Output of a DFT surrogate for possibly hypothetical materials (not simulated directly)

ML-r2SCAN+rVV10 gives Au2 Se1(100) [P4/nmm, tetragonal] an E_vac − EF of 5.21 eV.

ML-DFT-r2SCAN gives Al2 Ge1 Mg5 P8 Sr2 [C2/c, monoclinic] an electronic contribution to the dielectric constant of 7.76.

ML-DFT-HSE06 predicts that Hf1 N4 Zr2 [P6₃/mmc, hexagonal] has an electronic contribution to the dielectric constant of 8.5.

ML-DFT-r2SCAN predicts that N1 S3 Sm3 [Pnma, orthorhombic] has a CBM effective mass of 0.57 m_e.

ML-DFT-r2SCAN gives Mn in dilute solid solution in Ti [P6₃/mmc, hexagonal] an E_sol relative to the pure solute element of 0.12 eV.

ML-r2SCAN with HSE06 band edges predicts that a hydrogen substitutional on oxygen (HO) in Ca2 O6 Pt1 Sn1 [P2₁/c, monoclinic] (in the growth regime where the defect forms most readily) (remark: further charges may be stable) has a formation energy for EF in the middle of the band gap of 1.93 eV.

ML-r2SCAN with HSE06 band edges predicts that Er3Si5 on AlN(0001) (remark: this method failed a lab check; 4f levels left out) has a Schottky barrier to the conduction band of 2.59 eV.

an ML model of a dielectric-dependent hybrid + SOC predicts that the interface of β-AlGa₀.₇₅In₀.₂₅O₃ with β-Al₁.₂₅In₀.₅Ga₀.₂₅O₃, (010) orientation, at the in-plane lattice constant of β-Al₀.₇₅In₀.₅Ga₀.₇₅O₃ (remark: this method failed a lab check) has a barrier height for electrons going from β-AlIn₀.₂₅Ga₀.₇₅O₃ to β-Al₁.₂₅In₀.₅Ga₀.₂₅O₃ of -0.16 eV.

ML-DFT-HSE06 gives interstitial H in Cd2Ge2As3P [C2] (remark: further charges may be stable) an ε(+1/0) − Ev of 0.78 eV.

ML-DFT-r2SCAN predicts that Sr in dilute solid solution in Pt has an E_sol relative to the pure solute element of -0.43 eV.

ML-DFT-r2SCAN predicts that Al1 As1 Se2 Zn2 [P3m1, trigonal] has a compression modulus of 67 GPa.

ML-DFT-r2SCAN predicts that F6 K1 Sb1(145̄0) [R3̄, rhombohedral] has a γ_surf of 0.15 J m⁻².

ML-DFT-r2SCAN gives (Ga₂O₃)₀.₄₈₈(ZnO)₀.₄₅(In₂O₃)₀.₀₆₂ glass (remark: a learned potential made the glass) a zero-frequency dielectric constant of 12.1.

ML-r2SCAN+U predicts that Fe1 In1 O8 V2 [Pnnm, orthorhombic] has a modulus of rigidity (G) of 44.2 GPa.

ML-r2SCAN with HSE06 band edges predicts that Nb5Te4 on GaN(000-1) (remark: this method failed a lab check) has a Schottky barrier to the conduction band of 1.10 eV.

ML-r2SCAN+rVV10 predicts that 1L WSi₂N₄ supported on Au(111) has a work per unit area to rigidly separate the interface of 0.49 J m⁻².